Estimates, from a fitted model

Columns: ML-estimated energy gap [electron volts]; ML-estimated formation energy [eV per atom]
As2S0.08Se2.92 is 1.88 -0.17
Er2Ba3TeO9 is 4.20 -3.09
C7H11CuI2N1.95W0.05 is 1.58 -0.05
SrRu1.3Ta0.7O6 is 0.84 -2.18
NaY(AsS3)2 is 2.20 -0.91
Bi2Te2.65S0.35 is 0.23 -0.18
Ba0.05Sr0.95H2C2O4 is 4.99 -1.56
Sr3N7P3 is 4.28 -1.17
Li0.5Cu1.5TeS3 is 1.46 -0.34
Al0.9Ga0.1N is 5.67 -1.55
Co0.03Zn0.97F2 (P42/mnm, #136) is 7.53 -2.64
Cs2BaS3 (C2/c, #15) is 2.78 -1.55
Ti(SnS2)2 is 0.78 -0.88
KTaPS6 is 2.26 -0.86
Sm2W4N4O21 is 3.41 -1.79
Al2SnTe4 is 1.26 -0.52
Ba0.01Sr0.99LuAgS3 is 2.66 -1.81
Al0.7In0.3N (P63mc, #186) is 3.65 -1.13
cesium hafnium bromide is 4.20 -1.98
WS0.6Se1.4 is 1.73 -0.71
CsNdZnS3 is 3.23 -1.77
Tl2Zn3S4 is 2.50 -0.74
Ca2Mn2AgSb2As is 0.61 -0.66
Ca0.3Sn0.7S is 1.27 -1.04